These calculated values have been blurred a little, so none is exact

## α-Al2O3, Ti atom occupying an Al site
approximate HSE06 results
transition level below conduction band (+1/0): 4.66 eV

## 2H-AlN, beryllium replacing an aluminum atom next to a vacancy on the nitrogen site
approximate HSE06 results
location of ε(+2/+1) above the valence band edge: 1.67 eV

## Hf0.5Zr0.5O2 in hafnia's polar orthorhombic form, with Hf and Zr in alternate (001) planes, N substituting for O next to N in place of one O atom
approximate HSE06 results
+2/+1 thermodynamic level (from VBM): 2.7 eV

## alpha-quartz SiO2, Ga_Si substitutional defect adjacent to the Al_Si substitutional defect
approximate HSE06 results
fixed-charge binding energy (q = -1): 0.45 eV

## wurtzite GaN [P63mc], Si on the Ga sublattice directly beside the F_N substitutional defect
approximate HSE06 results
charge-conserving binding energy for F_N(0) + Si_Ga(+1) → F_N–Si_Ga(+1): 0.07 eV

## 4H-SiC, B on the Si site paired with B replacing a Si atom
approximate HSE06 results
binding energy (positive if they attract) (between neutral defects): 1.18 eV

## monoclinic HfO2, 1NN complex of Zr on the Hf sublattice with In occupying one Hf site
approximate HSE06 results
remark: the host may rearrange around In_Hf(+1)
binding energy (positive if they attract) (In_Hf(+1) + Zr_Hf(0) → In_Hf–Zr_Hf(+1)): -0.19 eV

## C [Fd-3m], nitrogen in place of one carbon atom
approximate HSE06 results
ε(+1/0) above the valence band maximum: 3.04 eV